ML-HSE06 + spin-orbit coupling predicts that the GaAsSb (93.75% Sb)/In0.25Al0.125Ga0.625As0.5Sb0.5 heterojunction, coherently strained to (001)-oriented GaAs0.1875Sb0.8125 (remark: this method failed a lab check) has a CBM of In0.25Al0.125Ga0.625As0.5Sb0.5 relative to GaAs0.0625Sb0.9375 of -0.30 eV.
ML-HSE06 + spin-orbit coupling predicts that the GaAs/GaP heterojunction, coherently strained to (001)-oriented GaAs (remark: this method failed a lab check) has a CBM of GaP relative to GaAs of 0.02 eV.
ML-HSE06 + spin-orbit coupling predicts that Al0.625In0.375As0.125Sb0.875/Hg0.3125Mg0.6875Se0.1875Te0.8125 on Al0.625Ga0.375Sb(001) (remark: this method failed a lab check) has a CBM of Hg0.3125Mg0.6875Se0.1875Te0.8125 relative to Al0.625In0.375As0.125Sb0.875 of -0.45 eV.
ML-HSE06 + spin-orbit coupling gives AlSb/Al0.3125Ga0.6875As0.375Sb0.625 on GaAs0.25Sb0.75(110) (remark: this method failed a lab check) a CBM of Al0.3125Ga0.6875As0.375Sb0.625 relative to AlSb of -0.19 eV.
ML-HSE06 + spin-orbit coupling gives the AlPSb (62.5% Sb)/In0.375Al0.25Ga0.375As heterojunction, coherently strained to (110)-oriented AlAs (remark: this method failed a lab check) a CBM of In0.375Al0.25Ga0.375As relative to AlP0.375Sb0.625 of 0.18 eV.
ML-HSE06 + spin-orbit coupling predicts that the In0.5Al0.0625Ga0.4375As/AlGaAs (56.25% Al) heterojunction, coherently strained to (001)-oriented AlAs0.25P0.75 (remark: this method failed a lab check) has a CBM of Al0.5625Ga0.4375As relative to In0.5Al0.0625Ga0.4375As of 0.38 eV.
ML-HSE06 + spin-orbit coupling gives the HgZnTe (6.25% Hg)/In0.375Al0.625As0.25Sb0.75 heterojunction, coherently strained to (001)-oriented InP (remark: this method failed a lab check) a CBM of In0.375Al0.625As0.25Sb0.75 relative to Hg0.0625Zn0.9375Te of -0.34 eV.
ML-HSE06 + spin-orbit coupling gives the In0.25Al0.5625Ga0.1875As0.0625P0.9375/GaP heterojunction, coherently strained to (001)-oriented InAs (remark: this method failed a lab check) a CBM of GaP relative to In0.25Al0.5625Ga0.1875As0.0625P0.9375 of -0.25 eV.
ML-HSE06 + spin-orbit coupling predicts that the InAsP (62.5% P)/AlGaSb (37.5% Al) heterojunction, coherently strained to (110)-oriented InP (remark: this method failed a lab check) has a CBM of Al0.375Ga0.625Sb relative to InAs0.375P0.625 of 0.61 eV.
ML-HSE06 + spin-orbit coupling gives the HgTe/CdMgTe (87.5% Cd) heterojunction, coherently strained to (110)-oriented MgTe (remark: this method failed a lab check) a CBM of Cd0.875Mg0.125Te relative to HgTe of 1.05 eV.
ML-HSE06 + spin-orbit coupling predicts that the InGaAs (43.75% In)/AlGaSb (43.75% Al) heterojunction, coherently strained to (001)-oriented InAs (remark: this method failed a lab check) has a CBM of Al0.4375Ga0.5625Sb relative to In0.4375Ga0.5625As of 1.19 eV.
ML-HSE06 + spin-orbit coupling predicts that the In0.125Ga0.875As0.1875P0.8125/MgSSe (12.5% Se) heterojunction, coherently strained to (001)-oriented GaP (remark: this method failed a lab check) has a CBM of MgS0.875Se0.125 relative to In0.125Ga0.875As0.1875P0.8125 of 0.06 eV.
ML-HSE06 + spin-orbit coupling gives the InGaAs (43.75% In)/AlPSb (6.25% Sb) heterojunction, coherently strained to (001)-oriented GaAs (remark: this method failed a lab check) a CBM of AlP0.9375Sb0.0625 relative to In0.4375Ga0.5625As of 0.05 eV.
ML-HSE06 + spin-orbit coupling gives the InGaAs (87.5% In)/HgCdSe (18.75% Hg) heterojunction, coherently strained to (001)-oriented InP (remark: this method failed a lab check) a CBM of Hg0.1875Cd0.8125Se relative to In0.875Ga0.125As of -0.05 eV.
ML-HSE06 + spin-orbit coupling gives the SiGe (71.875% Ge)/SiGe (75% Ge) heterojunction, coherently strained to (110)-oriented GaAs (remark: this method failed a lab check) a CBM of Si0.25Ge0.75 relative to Si0.28125Ge0.71875 of 0.01 eV.
ML-HSE06 + spin-orbit coupling gives Zn0.375Cd0.625Se/In0.8125Al0.1875As0.75P0.25 on Zn0.125Cd0.875Se(001) (remark: this method failed a lab check) a CBM of In0.8125Al0.1875As0.75P0.25 relative to Zn0.375Cd0.625Se of -0.04 eV.
ML-HSE06 + spin-orbit coupling predicts that the Hg0.625Zn0.375S0.8125Te0.1875/SiGe (75% Ge) heterojunction, coherently strained to (001)-oriented Zn0.0625Cd0.9375S (remark: this method failed a lab check) has a CBM of Si0.25Ge0.75 relative to Hg0.625Zn0.375S0.8125Te0.1875 of 0.63 eV.
ML-HSE06 + spin-orbit coupling gives the HgCdS (62.5% Hg)/Al0.25Ga0.75As0.25Sb0.75 heterojunction, coherently strained to (001)-oriented InP (remark: this method failed a lab check) a CBM of Al0.25Ga0.75As0.25Sb0.75 relative to Hg0.625Cd0.375S of 1.30 eV.
ML-HSE06 + spin-orbit coupling predicts that the In0.125Ga0.875As0.25Sb0.75/InAs heterojunction, coherently strained to (110)-oriented GaSb (remark: this method failed a lab check) has a CBM of InAs relative to In0.125Ga0.875As0.25Sb0.75 of -0.55 eV.
ML-HSE06 + spin-orbit coupling gives In0.0625Al0.9375As0.6875P0.3125/Ge on GaAs(001) (remark: this method failed a lab check) a CBM of Ge relative to In0.0625Al0.9375As0.6875P0.3125 of 0.08 eV.
ML-HSE06 + spin-orbit coupling gives the In0.25Ga0.75P0.375Sb0.625/InAlAs (56.25% In) heterojunction, coherently strained to (001)-oriented InP (remark: this method failed a lab check) a CBM of In0.5625Al0.4375As relative to In0.25Ga0.75P0.375Sb0.625 of -0.17 eV.
ML-HSE06 + spin-orbit coupling gives the InAlAs (56.25% In)/In0.3125Al0.625Ga0.0625As0.375Sb0.625 heterojunction, coherently strained to (110)-oriented AlAs0.25Sb0.75 (remark: this method failed a lab check) a CBM of In0.3125Al0.625Ga0.0625As0.375Sb0.625 relative to In0.5625Al0.4375As of 0.74 eV.
ML-HSE06 + spin-orbit coupling gives the ZnO/AlGaN (87.5% Al) heterojunction, coherently strained to (10−10)-oriented GaN (remark: this method failed a lab check) a CBM of Al0.875Ga0.125N relative to ZnO of 1.34 eV.
ML-HSE06 + spin-orbit coupling predicts that the MgS0.25Se0.625Te0.125/GaAsSb (93.75% Sb) heterojunction, coherently strained to (110)-oriented In0.25Al0.75Sb (remark: this method failed a lab check) has a CBM of GaAs0.0625Sb0.9375 relative to MgS0.25Se0.625Te0.125 of -0.34 eV.